Estimates for ideal, clean interfaces

[ML-estimated r²SCAN+rVV10] rhombohedral Sr2NI(0001)/tetragonal Ag2BaGeS4(100) stack: ideal work of separation (W_sep) = 0.64 J/m2
[ML-estimated r²SCAN+rVV10] L12 Ni3Si(100)/cubic MgAu(100) stack: ideal work of separation (W_sep) = 3.11 J/m2
[ML-estimated r²SCAN+rVV10] Fd-3m Bi2Ru2O7(111) on R-3m Bi(0001): ideal work of separation (W_sep) = 0.64 J/m2
[ML-estimated r²SCAN+rVV10] R-3m B(01-12) on Pnma SrCaSn(100): ideal work of separation (W_sep) = 2.01 J/m2